Machine-learning estimates, not calculations

compound, symmetry, system, functional, remark, result
2H-molybdenum disulfide, -, (Ge_Mo–Mg_Mo) defect complex, ML-HSE, shallow levels aren't counted, (0/−) defect level above the top of the valence band 0.21 eV
alpha-gallium nitride, -, (Ba_Ga–O_i) defect complex, ML-predicted HSE, shallow levels aren't counted, (+/0) defect level above the top of the valence band 0.77 eV
tetragonal zirconia, -, "Ni hopping between interstitial positions, charge state +1", ML-HSE, -, migration barrier 1.7 eV
θ-alumina, C2/m, (Hf_Al–La_Al) defect complex, surrogate HSE, shallow levels aren't counted, (0/−) defect level above the top of the valence band 5.6 eV
hexagonal boron nitride, -, "Re hopping between interstitial positions, charge state +1", surrogate r²SCAN, -, migration barrier 0.59 eV
zinc-blende gallium arsenide, F-43m, (B_Ga–Mn_i) defect complex, ML-predicted HSE, -, binding energy of the complex (energy cost of separating the pair) for B_Ga^0 + Mn_i^0 -> (B_Ga–Mn_i)^0 0.21 eV
tungstenite (tungsten disulfide), P6_3/mmc, (Va_S–Be_i) defect complex, ML-HSE, -, binding energy of the complex (energy cost of separating the pair) for Va_S^0 + Be_i^+ -> (Va_S–Be_i)^+ 1.72 eV
alpha-quartz silica, -, (C_i–O_i) defect complex, surrogate HSE, shallow levels aren't counted, (−/2−) defect level above the top of the valence band 6.48 eV